In place of calculations or measurements, all entries below give a machine-learned model's estimate of what the named method would yield. Some random noise has been added.

Within the ML-estimated HSE approximation, the binding energy (positive if they attract) (between neutral defects) for the complex formed by N replacing O and an interstitial Cr atom (N(O)–Cr(i)) in bixbyite In2O3 takes the value 3.26 eV.
In the ML-estimated r²SCAN description of interstitial Al at an interface site in the Ni3Ge/Si(100) stack (remark: an idealized interface), the interfacial segregation energy is -1.4 eV.
Next is C on a host lattice site at the interface that Ge(100) forms with ErGa3 (relaxed from COD 1525486) (remark: an idealized interface), where ML-estimated r²SCAN puts the segregation energy at -1.4 eV.
Applied to a chlorine dopant on an oxygen site neighboring a nickel dopant on a germanium site (ClO–NiGe) in rutile germanium oxide, ML-estimated HSE gives the complex binding energy (neutral defects, positive if bound) as 3.82 eV.
Next is Ru at an interstitial site attached to the vacancy-dopant cluster Se4V in diamond cubic elemental silicon (Fd-3m, No. 227), where ML-estimated HSE puts the sequential binding energy (energy with which the preformed neutral cluster holds one further neutral interstitial) at 0.53 eV.
System: the Sn(100)-on-W-ended W2B(001) interface carrying Zr at 7.0 atoms per nm² (remark: this method has passed no lab check, and failed one on pairs that react); functional: ML-estimated r2SCAN+rVV10; work of separation after relaxation: 2.96 J/m².
ML-estimated r²SCAN puts the segregation energy (dopant energy at the best interface site minus that inside the semiconductor) for Au at an interstitial site at an interface site in the V3Ge (relaxed from COD 1538974)/Si(110) stack (remark: an idealized interface) at -2.8 eV.
As for Pd3P (relaxed from COD 1539070) on SiGe(100) with a substitutional Ga atom at the interface (remark: an idealized interface), the segregation energy (dopant energy at the best interface site minus that inside the semiconductor) with ML-estimated r²SCAN comes out at about -0.5 eV.
Turning to a vacancy whose nearest neighbours include one Mg in Si after capturing a single Hf interstitial, the ML-estimated HSE incremental binding energy (separate cluster and interstitial minus the combined complex, all neutral) amounts to 3.0 eV.
The ML-estimated r²SCAN prediction for the best-site segregation energy (interface minus semiconductor interior) of Be on a host lattice site at the interface that Si(111) forms with CrGe (remark: an idealized interface) is about -2.4 eV.
